Estimated by a model fitted to DFT

Within ML-estimated r2SCAN+rVV10, the ZrGe₂ (001) (Cmcm)/BiOF (001) (P4/nmm) interface (remark: this method failed a lab check: work of separation) is found to have a work of separation of 1.02 J/m². Within ML-estimated r2SCAN+rVV10, the Pd₄Se (110) (P4̄2₁c)/Zr₃O (101̄1) (R3̄c) interface is found to have a work of separation of 4.66 J/m². Rh(001) on CaWO4(112) (scheelite structure) was studied in ML-estimated r2SCAN+rVV10 (remark: this method failed a lab check: a work of adhesion's change between two substrates), where its work of separation equals 1 J/m². the GaAs (110) (F4̄3m)/Ag₂O (110) (Pn3̄m) interface was studied in ML-estimated r2SCAN+rVV10, where its work of separation equals 1.6 J/m². fluorite-type SrF₂ (110) covered by Ce (111) was studied in ML-estimated r2SCAN+rVV10 (remark: this method failed a lab check: a work of adhesion's change between two substrates), where its work of separation equals 0.8 J/m². Within ML-estimated r2SCAN+rVV10, the YZn (110) (Pm3̄m)/AlPO₄ (101̄0) (P3₁21) interface (remark: this method failed a lab check: work of separation) is found to have a work of separation of 1.7 J/m². Within ML-estimated r2SCAN+rVV10, the Co (111) (Fm3̄m)/ZnS (110) (F4̄3m) interface (remark: this method failed a lab check: work of separation) is found to have a work of separation of 1.56 J/m². Within ML-estimated r2SCAN+rVV10, the ZrN (100) (Fm3̄m)/Mn₂Au (103) (I4/mmm) interface is found to have a work of separation of 1.99 J/m². Within ML-estimated r2SCAN+rVV10, the W (110) (Im3̄m)/BaPbO₃ (121) (Imma) interface (remark: this method failed a lab check: work of separation) is found to have a work of separation of 4.12 J/m². the Cu₃Au (111) (Pm3̄m)/CdTe (111)B (F4̄3m) interface was studied in ML-estimated r2SCAN+rVV10 (remark: this method failed a lab check: work of separation), where its work of separation equals 1.19 J/m². Within ML-estimated r2SCAN+rVV10, B-terminated aluminium diboride-type TiB₂ (0001) covered by Sn (100) (remark: this method has passed no lab check, and failed one on pairs that react) is found to have a work of separation of 2.24 J/m². Within ML-estimated r2SCAN+rVV10, the NiB (010) (Cmcm)/TiO (201̄) (C2/m) interface is found to have a work of separation of 3.25 J/m². Within ML-estimated r2SCAN+rVV10, C49-type HfSi₂ (111) covered by CuPd (110) (remark: this method has passed no lab check, and failed one on pairs that react) is found to have a work of separation of 3.72 J/m². the Ti₉Se₂ (010) (Pbam)/TaTe₄ (100) (P4/mcc) interface was studied in ML-estimated r2SCAN+rVV10, where its work of separation equals 1.48 J/m². molybdenum disilicide-type MoSi₂ (101) covered by Ga (010) was studied in ML-estimated r2SCAN+rVV10 (remark: this method has passed no lab check, and failed one on pairs that react), where its work of separation equals 2.34 J/m². the SrPd₂ (100) (Fd3̄m)/WS₂ (0001) (P6₃/mmc) interface was studied in ML-estimated r2SCAN+rVV10 (remark: this method failed a lab check: work of separation), where its work of separation equals 1.08 J/m². Within ML-estimated r2SCAN+rVV10, the Os (0001) (P6₃/mmc)/VTc (110) (Pm3̄m) interface is found to have a work of separation of 6.56 J/m². Imm2 Cu2GeTe3(101) on P4/mmm CuAu(101) was studied in ML-estimated r2SCAN+rVV10, where its work of separation equals 1.42 J/m². Within ML-estimated r2SCAN+rVV10, Fd-3m HfMo2(100) on P63/mmc Ta2AlC(0001) is found to have a work of separation of 5 J/m². Pm-3m NdZn(110) on Fm-3m Pd(111) was studied in ML-estimated r2SCAN+rVV10, where its work of separation equals 3.81 J/m². Within ML-estimated r2SCAN+rVV10, the Ni₃Ge (100) (Pm3̄m)/InGaSb₂ (100) (P4̄m2) [zincblende (110)] interface (remark: this method failed a lab check: work of separation) is found to have a work of separation of 2.9 J/m². Within ML-estimated r2SCAN+rVV10, the ScB₂ (101̄1) (P6/mmm)/CuPN₂ (100) (I4̄2d) interface (remark: this method failed a lab check: work of separation) is found to have a work of separation of 2.88 J/m². Within ML-estimated r2SCAN+rVV10, Pt(001) on BeAl2O4(100) (olivine structure) (remark: this method failed a lab check: a work of adhesion's change between two substrates) is found to have a work of separation of 1.85 J/m². Within ML-estimated r2SCAN+rVV10, the TaNi₂ (001) (I4/mmm)/ZrN (100) (Fm3̄m) interface is found to have a work of separation of 4.15 J/m². Within ML-estimated r2SCAN+rVV10, the W₂B (211) (I4/mcm)/Nb (110) (Im3̄m) interface is found to have a work of separation of 5.66 J/m². the NbFeSb (100) (F4̄3m)/SrHfO₃ (010) (Pnma) interface was studied in ML-estimated r2SCAN+rVV10, where its work of separation equals 1.7 J/m². the CrO₂ (100) (P4₂/mnm)/VP (101̄0) (P6₃/mmc) interface was studied in ML-estimated r2SCAN+rVV10, where its work of separation equals 1.63 J/m². Within ML-estimated r2SCAN+rVV10, the NaMgF₃ (101) (Pnma)/Cu₃NbS₄ (100) (P4̄3m) interface is found to have a work of separation of 0.71 J/m². P6/mmm SrPd5(10-10) on Fm-3m Co2MnGe(111) was studied in ML-estimated r2SCAN+rVV10, where its work of separation equals 4.09 J/m². the Nb₅Si₃ (100) (I4/mcm)/TmTl (100) (Pm3̄m) interface was studied in ML-estimated r2SCAN+rVV10, where its work of separation equals 3.12 J/m². the ScNiSb (110) (F4̄3m)/CdSnP₂ (110) (I4̄2d) interface was studied in ML-estimated r2SCAN+rVV10, where its work of separation equals 2.16 J/m². Within ML-estimated r2SCAN+rVV10, the ScAl₃ (111) (Pm3̄m)/MoO₂ (010) (P2₁/c) interface is found to have a work of separation of 2.75 J/m².